At the ML-HSE06+SOC level, the interface of gallium antimonide with In$_{0.75}$Ga$_{0.25}$As$_{0.75}$Sb$_{0.25}$, pseudomorphic on InAs(001) (remark: this method failed a lab check) shows a conduction-band offset (second layer minus the first layer) of -0.8 eV. At the ML-RPBE level, monoclinic Cr$_{2}$NbC$_{2}$(111) surface [C2/c] shows a hydrogen adsorption energy calculated with the RPBE functional of -0.6 eV.